1. La2Mo3O12 in Pbcn: ML-r2SCAN CBM effective mass 2.8 m_e